Surrogate-model predictions

Compound & Functional & Remark & Interfacial work of separation [J/m²] \\
\hline
interface between Ga(010) and AlF$_{3}$(01$\bar{1}$2) (rhombohedral trifluoride structure) & surrogate r2SCAN+rVV10 & this method failed a lab check: a work of adhesion's change between two substrates & 0.33 \\
MoN(10$\bar{1}$0) [P6$_{3}$mc] on top of ThN(100) [Fm$\bar{3}$m] & surrogate r2SCAN+rVV10 & - & 2.78 \\
Fd-3m PrMg2(110) on Fm-3m SrS(100) & surrogate r2SCAN+rVV10 & this method failed a lab check: work of separation & 0.78 \\
PdCoO$_{2}$(01$\bar{1}$5) [R$\bar{3}$m] on top of Ta$_{2}$GaC(0001) [P6$_{3}$/mmc] & surrogate r2SCAN+rVV10 & - & 4.51 \\